ML-r²SCAN+rVV10 gives I4_1/a hafnium germanate (001) grown on R-3m Ba3Nb2O8(01-12), coincidence cell 2 (remark: this method failed a lab check) a work of separation of 1.0 J/m². ML-r²SCAN+rVV10 predicts that P-3m1 PdTe2(0001) on Cmcm Ta3N5(001) (remark: this method failed a lab check) has a work of separation of 0.7 J/m². ML-r²SCAN+rVV10 predicts that P-3m1 tin diselenide (0001) grown on Pa-3 palladium diarsenide (100) (remark: this method failed a lab check) has a work of separation of 0.5 J/m². ML-r²SCAN+rVV10 predicts that I-42d zinc silicon arsenide (101) grown on P4_2/mnm tin dioxide (101) (remark: this method failed a lab check) has a work of separation of 1.1 J/m². ML-r²SCAN+rVV10 predicts that Pnma thorium disulfide (001) grown on R-3m AgScO2(0001) (remark: this method failed a lab check) has a work of separation of 1.9 J/m². ML-r²SCAN+rVV10 predicts that Pmmn TaNi3(010) grown on Pnma yttrium orthoferrite (001) (remark: this method failed a lab check) has a work of separation of 2.9 J/m². ML-r²SCAN+rVV10 gives Fm-3m vanadium nitride (100) grown on I4/mcm copper dialuminide (101) (remark: this method failed a lab check) a work of separation of 1.6 J/m². ML-r²SCAN+rVV10 predicts that Pnnm copper diselenide (010) grown on Fm-3m Co2FeAl(110) (remark: this method failed a lab check) has a work of separation of 2.4 J/m². ML-r²SCAN+rVV10 gives Pnma strontium hafnate (001) grown on Pm-3m Ca3PN(110) (remark: this method failed a lab check) a work of separation of 1.0 J/m². ML-r²SCAN+rVV10 gives Cc copper germanium sulfide (010) grown on Fm-3m lanthanum dihydride (110) (remark: this method failed a lab check) a work of separation of 2.0 J/m². ML-r²SCAN+rVV10 predicts that Fm-3m TmN(100) on Pnma ScAlO3(001) (remark: this method failed a lab check) has a work of separation of 1.3 J/m². ML-r²SCAN+rVV10 gives Cc dicopper tin trisulfide (010) grown on P-62m Pt2Ge(11-21) (remark: this method failed a lab check) a work of separation of 1.6 J/m². ML-r²SCAN+rVV10 predicts that Im-3m sodium(100) grown on P-4m2 AlScAs2(001) [zincblende (100)] (remark: this method failed a lab check) has a work of separation of 0.9 J/m². ML-r²SCAN+rVV10 gives Fm-3m platinum(111) grown on I-42d silver indium sulfide (110) (remark: this method failed a lab check) a work of separation of 1.8 J/m². ML-r²SCAN+rVV10 predicts that P6_3/mmc Ti2GaN(0001) grown on P6_3/mmc Nb4AlC3(0001) (remark: this method failed a lab check) has a work of separation of 5.1 J/m². ML-r²SCAN+rVV10 predicts that P6_3/mmc AlTi4N3(0001) grown on Pnma nickel germanide (001) (remark: this method failed a lab check) has a work of separation of 3.9 J/m². ML-r²SCAN+rVV10 gives Fm-3m platinum(111) grown on Pnma antimony selenide (101), coincidence cell 2 (remark: this method failed a lab check) a work of separation of 1.8 J/m². ML-r²SCAN+rVV10 gives P2_1/m hafnium tritelluride (001) grown on Fd-3m carbon(110) (remark: this method failed a lab check) a work of separation of 0.8 J/m². ML-r²SCAN+rVV10 predicts that Fd-3m carbon(110) grown on P-4m2 Ga2AsP(100) [zincblende (110)] (remark: this method failed a lab check) has a work of separation of 3.0 J/m². ML-r²SCAN+rVV10 predicts that Fm-3m potassium bromide (110) grown on P2_13 RuGe(110) (remark: this method failed a lab check) has a work of separation of 0.5 J/m². ML-r²SCAN+rVV10 gives Fm-3m lead sulfide (110) grown on P6_3/mmc molybdenum ditelluride (0001) (remark: this method failed a lab check) a work of separation of 0.3 J/m². ML-r²SCAN+rVV10 gives R-3m Sb(0001) on Pmn21 Ag3AsS4(010) (remark: this method failed a lab check) a work of separation of 0.4 J/m². ML-r²SCAN+rVV10 gives P-6m2 molybdenum phosphide (10-10) grown on Cmcm tantalum(V) nitride (110) (remark: this method failed a lab check) a work of separation of 1.4 J/m². ML-r²SCAN+rVV10 gives Pm-3n Nb3Sn(110) on P-3m1 CaMg2Bi2(0001) (remark: this method failed a lab check) a work of separation of 2.3 J/m². ML-r²SCAN+rVV10 predicts that F-43m ZnSe(110) on Im-3m Nb(110) (remark: this method failed a lab check) has a work of separation of 2.3 J/m². ML-r²SCAN+rVV10 gives Pnma Ca3AsN(100) on F-43m ZnSe(110) (remark: this method failed a lab check) a work of separation of 1.2 J/m². ML-r²SCAN+rVV10 predicts that Fm-3m aluminum(100) grown on Fm-3m palladium(100) (remark: this method failed a lab check) has a work of separation of 5.4 J/m². ML-r²SCAN+rVV10 gives P-3m1 tantalum hemicarbide (0001) grown on I4_1md niobium phosphide (001) (remark: this method failed a lab check) a work of separation of 5.3 J/m². ML-r²SCAN+rVV10 predicts that Pmmn RuB2(110) on I-42d SiO2(110) (remark: this method failed a lab check) has a work of separation of 1.8 J/m². ML-r²SCAN+rVV10 predicts that I4/mmm Ba2HfS4(001) grown on I4/mmm Ca4As2O(001) (remark: this method failed a lab check) has a work of separation of 0.7 J/m². ML-r²SCAN+rVV10 gives Cmc2_1 disilicon dinitride oxide (010) grown on P4/nmm bismuth oxyiodide (001) (remark: this method failed a lab check) a work of separation of 0.3 J/m². ML-r²SCAN+rVV10 gives P-3m1 TiTe2(0001) on I4/mmm La2O2Te(102) (remark: this method failed a lab check) a work of separation of 0.5 J/m².